Machine-learning estimates, not calculations

{"formula": "film of MgB2(10-11) (P6/mmm) on HgCdTe2(100) (P-4m2) [zincblende (110)]", "xc": "ML-estimated r2SCAN+rVV10", "remark": "this method failed a lab check: work of separation", "work of separation [J/m²]": 0.9}